Estimates for ideal, clean interfaces

Within ML-estimated r²SCAN+rVV10, orthorhombic Cr3C(001) on cubic NdS(100) is found to have a work of separation of 2.55 J/m².
cubic Fe3Si(111) on triclinic Fe3Al2Si3(001) was studied in ML-estimated r²SCAN+rVV10 (remark: this method failed a lab check: work of separation), where its work of separation equals 4.26 J/m².